Machine-learning estimates for possibly hypothetical materials:

Formula & Symmetry & Method & n(E ⊥ c) at 589 nm \\
\hline
SbNbVO6 & P4_2nm & ML-r2SCAN+U shifted to the HSE06 gap & 2.49 \\
La3NpP2N8 & P-3m1 & ML-r2SCAN shifted to the HSE06 gap & 2.86 \\
Ba2AcSbO6 & R-3 & ML-r2SCAN shifted to the HSE06 gap & 1.96 \\
Li2PbGeS4 & I-42m & ML-r2SCAN shifted to the HSE06 gap + SOC & 2.99 \\
ScAl2Ag3Se3S3 & P3m1 & ML-r2SCAN shifted to the HSE06 gap & 2.83 \\
RbBrCl6 & R-3m & ML-r2SCAN shifted to the HSE06 gap + SOC & 2.45 \\
HfTh2SeN3Cl & R-3m & ML-r2SCAN+rVV10 shifted to the HSE06 gap & 2.73 \\
thallium sodium cobalt bromide TlNaCoBr4 & I-4 & ML-r2SCAN+U+rVV10 shifted to the HSE06 gap & 1.91 \\
magnesium scandium telluride MgSc2Te4 & R-3m & ML-r2SCAN+rVV10 shifted to the HSE06 gap & 3.74 \\
ordered Cs0.5Na2.5Bi & P3m1 & ML-r2SCAN+rVV10 shifted to the HSE06 gap & 3.20 \\
cesium potassium sodium arsenide CsK3Na2As2 & P3m1 & ML-r2SCAN+rVV10 shifted to the HSE06 gap & 3.13 \\
LiScSeS & I4_1md & ML-r2SCAN+rVV10 shifted to the HSE06 gap & 2.89 \\